MgBe7Te8 (Cmc21) by ML-r2SCAN+rVV10 shifted to the HSE06 gap -> birefringence at long wavelengths 0.0130
potassium silver cerium selenide K2Ag2CeSe4 (C2/m, monoclinic) by ML-r2SCAN+rVV10 shifted to the HSE06 gap -> birefringence at long wavelengths 0.34
P4H16Br6N2Sn (Pnnm, orthorhombic) by ML-r2SCAN+rVV10 shifted to the HSE06 gap -> birefringence at long wavelengths 0.035
radium cobalt oxide Ra8Co8O21 (P1, triclinic) by ML-r2SCAN+U shifted to the HSE06 gap -> birefringence at long wavelengths 0.141
vanadyl arsenate (P4/n, tetragonal) by ML-r2SCAN+rVV10 shifted to the HSE06 gap -> birefringence at long wavelengths 0.141
lithium magnesium protactinium selenide Li3Mg2PaSe6 (C2/m, monoclinic) by ML-r2SCAN shifted to the HSE06 gap -> birefringence at long wavelengths 0.064
ordered K0.5Rb1.5TlInSb4 (P-1, triclinic) by ML-r2SCAN+rVV10 shifted to the HSE06 gap -> birefringence at long wavelengths 0.63
Li3Sc2PuS6 (C2/m) by ML-r2SCAN shifted to the HSE06 gap -> birefringence at long wavelengths 0.183
Mn3RuO8 (P1) by ML-r2SCAN+U shifted to the HSE06 gap -> birefringence at long wavelengths 0.42
calcium zinc tantalum nitride CaZnTaN3 (Cmcm, orthorhombic) by ML-r2SCAN shifted to the HSE06 gap -> birefringence at long wavelengths 0.214
tin copper niobium oxide SnCuNb2O7 (P21/c, monoclinic) by ML-r2SCAN shifted to the HSE06 gap -> birefringence at long wavelengths 0.162
lithium protactinium chloride LiPaCl14 (P63/mmc, hexagonal) by ML-r2SCAN+rVV10 shifted to the HSE06 gap -> birefringence at long wavelengths 0.43
tantalum copper bismuth oxide TaCu2Bi3O11 (C2/m, monoclinic) by ML-r2SCAN+U shifted to the HSE06 gap -> birefringence at long wavelengths 0.37
C9H13F2N3O (P-1) by ML-r2SCAN+rVV10 shifted to the HSE06 gap -> birefringence at long wavelengths 0.244
thallium gold bromide Tl2AuBr4 (P4/mmm, tetragonal) by ML-r2SCAN shifted to the HSE06 gap+SOC -> birefringence at long wavelengths 0.66
CaPbSiO5 (C2/c, monoclinic) by ML-r2SCAN shifted to the HSE06 gap -> birefringence at long wavelengths 0.070
calcium titanium chloride CaTiCl6 (C2/m, monoclinic) by ML-r2SCAN+rVV10 shifted to the HSE06 gap -> birefringence at long wavelengths 0.044
In5P3SeS2 (P-4m2) by ML-r2SCAN shifted to the HSE06 gap -> birefringence at long wavelengths 0.0165
C18H32MnRh2O8P2 (P-1, triclinic) by ML-r2SCAN+rVV10 shifted to the HSE06 gap -> birefringence at long wavelengths 0.137
Cs2AgPdF5 (P4/mmm) by ML-r2SCAN+rVV10 shifted to the HSE06 gap -> birefringence at long wavelengths 0.078
LuNpO2Cl2 (P4mm) by ML-r2SCAN shifted to the HSE06 gap -> birefringence at long wavelengths 0.067
KYbTa2O7 (P21/c) by ML-r2SCAN shifted to the HSE06 gap -> birefringence at long wavelengths 0.033
Cs2NiSe2 (Immm) by ML-r2SCAN+rVV10 shifted to the HSE06 gap -> birefringence at long wavelengths 0.52
nickel(II) chlorate (Amm2, orthorhombic) by ML-r2SCAN+U shifted to the HSE06 gap -> birefringence at long wavelengths 0.160
lanthanum chloride molybdate (Pc, monoclinic) by ML-r2SCAN+U shifted to the HSE06 gap -> birefringence at long wavelengths 0.058
Rb3Cr3P2Ru2O12 (R3, rhombohedral) by ML-r2SCAN shifted to the HSE06 gap -> birefringence at long wavelengths 0.209
GeVMnCl6 (C2) by ML-r2SCAN+U+rVV10 shifted to the HSE06 gap -> birefringence at long wavelengths 0.100
NaGa(SeO3)2 (Pnma, orthorhombic) by ML-r2SCAN shifted to the HSE06 gap -> birefringence at long wavelengths 0.113
CsLiNdAgBr6 (Pmm2, orthorhombic) by ML-r2SCAN+rVV10 shifted to the HSE06 gap -> birefringence at long wavelengths 0.030
P2PuO7 (R-3m) by ML-r2SCAN shifted to the HSE06 gap -> birefringence at long wavelengths 0.045
Na2Dy2TiS6 (P21) by ML-r2SCAN shifted to the HSE06 gap -> birefringence at long wavelengths 0.223
C3H6Se4 (P21/c, monoclinic) by ML-r2SCAN+rVV10 shifted to the HSE06 gap -> birefringence at long wavelengths 0.29